TlBi3O4Cl2 (Amm2, No. 38) by ML-r2SCAN + spin-orbit coupling -> hole-band spin splitting 13.78 meV
CsK2NpO5 (Immm) by ML-r2SCAN + spin-orbit coupling -> hole-band spin splitting 0.00 meV
FrSiOF3 (P2_1/c, No. 14) by ML-r2SCAN + spin-orbit coupling -> hole-band spin splitting 0.00 meV
Ba2H6TeO6Cl2 (P2_1/c, No. 14) by ML-r2SCAN + spin-orbit coupling -> hole-band spin splitting 0.00 meV
CsLa(HfO3)2 (C2/c, No. 15) by ML-r2SCAN + spin-orbit coupling -> hole-band spin splitting 0.00 meV
SrHf2O5 (Immm, No. 71) by ML-r2SCAN + spin-orbit coupling -> hole-band spin splitting 0.00 meV
ordered Al0.5In0.5As5 (P6_3/m, No. 176) by ML-r2SCAN + spin-orbit coupling -> hole-band spin splitting 0.00 meV
RaSr2WO6 (P2_1/c, No. 14) by ML-r2SCAN + spin-orbit coupling -> hole-band spin splitting 0.00 meV
Ca3As14 (P21/c) by ML-r2SCAN + spin-orbit coupling -> hole-band spin splitting 0.00 meV
Ca3BiBr3 (Pm-3m, No. 221) by ML-r2SCAN + spin-orbit coupling -> hole-band spin splitting 0.00 meV
Fr3LaBi2SeO8 (P-3m1) by ML-r2SCAN + spin-orbit coupling -> hole-band spin splitting 0.00 meV
Cs2SrV4O12 (P2_12_12_1, No. 19) by ML-r2SCAN + spin-orbit coupling -> hole-band spin splitting 0.05 meV
FrGaH2 (Cmcm, No. 63) by ML-r2SCAN + spin-orbit coupling -> hole-band spin splitting 0.00 meV
RbHg3Cl7 (C2/m, No. 12) by ML-r2SCAN + spin-orbit coupling -> hole-band spin splitting 0.00 meV
Tl6CaF8 (P2_1/c, No. 14) by ML-r2SCAN + spin-orbit coupling -> hole-band spin splitting 0.00 meV
C12H12N2O2Se2 (P-1, No. 2) by ML-r2SCAN + spin-orbit coupling -> hole-band spin splitting 0.00 meV
RbNaMoS4 (P21/m) by ML-r2SCAN + spin-orbit coupling -> hole-band spin splitting 0.00 meV
Mg3AsN (Pm-3m) by ML-r2SCAN + spin-orbit coupling -> hole-band spin splitting 0.00 meV
C6H12FNO2 (P2_1, No. 4) by ML-r2SCAN + spin-orbit coupling -> hole-band spin splitting 0.02 meV
Ba8Au4AsP3 (Pm-3m, No. 221) by ML-r2SCAN + spin-orbit coupling -> hole-band spin splitting 0.00 meV
RbNbOF4 (C2) by ML-r2SCAN + spin-orbit coupling -> hole-band spin splitting 1.61 meV
Ba2Ca2P2Se (I4/mmm) by ML-r2SCAN + spin-orbit coupling -> hole-band spin splitting 0.00 meV
Sb2ScIn5S6 (C2/m, No. 12) by ML-r2SCAN + spin-orbit coupling -> hole-band spin splitting 0.00 meV
NaTl2Al3F12 (R-3m, No. 166) by ML-r2SCAN + spin-orbit coupling -> hole-band spin splitting 0.00 meV